Q: What does ML-r2SCAN+U, with HSE06's ε∞ give for V2Mg2O7 (space group C2/m)?
A: The ε(0) is 16.5.

Q: What does ML-PBEsol give for BiTi12SbP2 (space group Pm-3)?
A: The B0 is 138 GPa.

Q: What does ML-r2SCAN+rVV10 with HSE06 band edges give for P on Si's site in Cu2HgSiTe4 (space group I-42m) (in the growth that favours it most) (remark: further charges may be stable)?
A: The defect formation energy with EF halfway between the VBM and CBM is 1.48 eV.

Task: estimate the ML-r2SCAN with HSE06 band edges result for AuZn on a SiGe (110) substrate (remark: this method failed a lab check).
Answer: electron Schottky barrier 0.88 eV

Q: What does ML-r2SCAN with HSE06 band edges give for Sn4As3 on CdTe(001) (remark: this method failed a lab check)?
A: The electron Schottky barrier is 0.37 eV.

Q: What does ML-HSE06+SOC give for Si0.875Ge0.125/Hg0.375Zn0.625S0.5Se0.5 on Si0.25Ge0.75(001) (remark: this method failed a lab check)?
A: The CBO (Hg0.375Zn0.625S0.5Se0.5 relative to Si0.875Ge0.125) is -0.09 eV.

Q: What does ML-r2SCAN give for a dilute Cu solute in Sc (space group P6_3/mmc)?
A: The solution energy relative to the elemental solute is 0.23 eV.

Q: What does ML-HSE06 give for PdV2O6 (space group C2/m)?
A: The predicted electronic band gap is 2.12 eV.

Task: estimate the ML-r2SCAN result for Ra3Co5Re6O26 (space group Cmm2).
Answer: ΔEf -1.90 eV/atom

Q: What does ML-r2SCAN+rVV10 give for the (010) surface of Bi2BaO4 (space group C2/c)?
A: The ionization potential is 4.93 eV.

Q: What does ML-r2SCAN+rVV10 with HSE06 band edges give for Ba3SiO5 (001) with a Sr2ZnN2 (001) overlayer?
A: The VBO (Sr2ZnN2 relative to Ba3SiO5) is 1.27 eV.

Q: What does ML-r2SCAN with HSE06's shift give for amorphous As29Sb3Ge43Se25 (remark: a learned potential made the glass; this method failed a lab check)?
A: The predicted Tauc optical gap is 0.58 eV.

Q: What does ML-r2SCAN give for Mg2OS (space group R-3m)?
A: The B0 is 111 GPa.

Task: estimate the ML-r2SCAN result for Ga3CuZr2 (space group Cm).
Answer: ΔEf -0.59 eV/atom

Q: What does ML-HSE06+SOC give for an In0.3125Al0.6875As0.375P0.625/In0.0625Al0.9375As0.5625P0.4375 heterostructure, (001) orientation, at the in-plane lattice constant of GaAs (remark: this method failed a lab check)?
A: The CBO (In0.0625Al0.9375As0.5625P0.4375 relative to In0.3125Al0.6875As0.375P0.625) is -0.13 eV.

Q: What does ML-r2SCAN+U give for Li4Mn3CrP4O16 (space group Pm)?
A: The conduction-band effective mass is 7.3 mₑ.